- amorphous Ti72Fe28 oxide: ML-r²SCAN+rVV10 (remark: a learned potential made the glass) mass density ρ_m 4.21 g/cm^3
- Fe72B15Ta8La5 amorphous alloy: ML-r2SCAN meta-GGA (remark: a learned potential made the glass) mass density ρ_m 8.33 g/cm^3
- a-As13Ge4Se65Te18: ML-r²SCAN+rVV10 (remark: a learned potential made the glass) mass density ρ_m 4.62 g/cm^3
- amorphous Sn45Ga23Se23Zn9 oxide: ML-r²SCAN+rVV10 (remark: a learned potential made the glass) mass density ρ_m 5.69 g/cm^3
- a-Si0.63P0.37O1.728N0.305: ML-r²SCAN+rVV10 (remark: a learned potential made the glass) mass density ρ_m 2.44 g/cm^3
- amorphous Se96Sn4 oxide: ML-r²SCAN+rVV10 (remark: a learned potential made the glass) mass density ρ_m 4.22 g/cm^3
- a-Ge25As30Se22S23: ML-r²SCAN+rVV10 (remark: a learned potential made the glass) mass density ρ_m 4.02 g/cm^3
- amorphous 61.8SiO2-25.8MgO-12.4Al2O3 (mol%): ML-r²SCAN+rVV10 (remark: a learned potential made the glass) mass density ρ_m 2.61 g/cm^3
- a-Sb54Ge10Se36: ML-r²SCAN+rVV10 (remark: a learned potential made the glass) mass density ρ_m 5.55 g/cm^3
- a-In36Sb10S39Ga15: ML-r²SCAN+rVV10 (remark: a learned potential made the glass) mass density ρ_m 5.16 g/cm^3
- Co28Zr55Fe12B5 amorphous alloy: ML-r2SCAN meta-GGA (remark: a learned potential made the glass) mass density ρ_m 7.15 g/cm^3
- Ca73Mg17Pb10 amorphous alloy: ML-r2SCAN meta-GGA (remark: a learned potential made the glass) mass density ρ_m 2.30 g/cm^3
- amorphous 89.2HfO2-4.3Al2O3-3.2La2O3-3.2SiO2 (mol%): ML-r²SCAN+rVV10 (remark: a learned potential made the glass) mass density ρ_m 8.69 g/cm^3
- amorphous 67.6In2O3-12.6Ga2O3-14.4MgO-5.4ZnO (mol%): ML-r²SCAN+rVV10 (remark: a learned potential made the glass) mass density ρ_m 6.45 g/cm^3
- a-Hf0.66Al0.34O1.519N0.207: ML-r²SCAN+rVV10 (remark: a learned potential made the glass) mass density ρ_m 7.93 g/cm^3
- Co77B19W4 amorphous alloy: ML-r2SCAN meta-GGA (remark: a learned potential made the glass) mass density ρ_m 9.11 g/cm^3
- amorphous Ga51Ge19Se30: ML-r²SCAN+rVV10 (remark: a learned potential made the glass) mass density ρ_m 5.09 g/cm^3
- amorphous Sn85Ta15 oxide: ML-r²SCAN+rVV10 (remark: a learned potential made the glass) mass density ρ_m 6.80 g/cm^3
- amorphous 55.1TiO2-19.8Nb2O5-25.1SiO2 (mol%): ML-r²SCAN+rVV10 (remark: a learned potential made the glass) mass density ρ_m 3.72 g/cm^3
- a-Ge25S41Se34: ML-r²SCAN+rVV10 (remark: a learned potential made the glass) mass density ρ_m 3.26 g/cm^3
- amorphous Hf86Si14 oxide: ML-r²SCAN+rVV10 (remark: a learned potential made the glass) mass density ρ_m 8.50 g/cm^3
- amorphous 54.2SiO2-32.8TiO2-7.3Ga2O3-5.6Al2O3 (mol%): ML-r²SCAN+rVV10 (remark: a learned potential made the glass) mass density ρ_m 2.93 g/cm^3
- amorphous 62HfO2-23SiO2-15ZrO2 (mol%): ML-r²SCAN+rVV10 (remark: a learned potential made the glass) mass density ρ_m 7.20 g/cm^3
- amorphous Si46Mg36Ca18 oxynitride with 32% N: ML-r²SCAN+rVV10 (remark: a learned potential made the glass) mass density ρ_m 2.88 g/cm^3
- amorphous Sb26Se65Ag9: ML-r²SCAN+rVV10 (remark: a learned potential made the glass) mass density ρ_m 5.41 g/cm^3
- Ni59La35Ti6 amorphous alloy: ML-r2SCAN meta-GGA (remark: a learned potential made the glass) mass density ρ_m 7.39 g/cm^3
- amorphous 28.7Y2O3-52.9SiO2-18.4Al2O3 (mol%): ML-r²SCAN+rVV10 (remark: a learned potential made the glass) mass density ρ_m 3.76 g/cm^3
- amorphous 85.6HfO2-11.3SiO2-3.1La2O3 (mol%): ML-r²SCAN+rVV10 (remark: a learned potential made the glass) mass density ρ_m 8.50 g/cm^3
- amorphous 53.8In2O3-38.5ZnO-7.7MgO (mol%): ML-r²SCAN+rVV10 (remark: a learned potential made the glass) mass density ρ_m 6.51 g/cm^3
- amorphous Si59Mo41 oxynitride with 11% N: ML-r²SCAN+rVV10 (remark: a learned potential made the glass) mass density ρ_m 3.45 g/cm^3
- Fe88Hf12 amorphous alloy: ML-r2SCAN meta-GGA (remark: a learned potential made the glass) mass density ρ_m 8.96 g/cm^3
- amorphous Ge41Si11S48: ML-r²SCAN+rVV10 (remark: a learned potential made the glass) mass density ρ_m 3.31 g/cm^3